Surrogate-model predictions for known or invented materials (not calculations).

With ML-DFT-r2SCAN, we obtain for Ni2Si on AlGaN2(000-1) an interface energy of 2.22 J/m². With ML-DFT-r2SCAN, we obtain for the V<sub>2</sub>AlC/6H-SiC(0001) metal-semiconductor junction an interface energy of 0.48 J/m². Calculations on the PdGe/4H-SiC(0001) metal-semiconductor junction with ML-DFT-r2SCAN yield an interface energy of 1.59 J/m². With ML-DFT-r2SCAN, we obtain for the NiSb<sub>2</sub>/α-Ga<sub>2</sub>O<sub>3</sub>(0001) metal-semiconductor junction an interface energy of 1.35 J/m².